Values estimated by a neural network for known or invented materials:

[ML-r2SCAN] C8H7N3OS [P21/c], (001) surface: estimated Eg,surf = 2.5 eV
[ML-r2SCAN] Cu2NbO3(PO4) [#8], (010) surface plane: estimated Eg,surf = 1.3 eV
[ML-r2SCAN] CuTi2O5 [#55], (100) surface plane: estimated Eg,surf = 1.0 eV
[ML-r2SCAN] Y3NbO7 [#63], (101) surface plane: estimated Eg,surf = 3.1 eV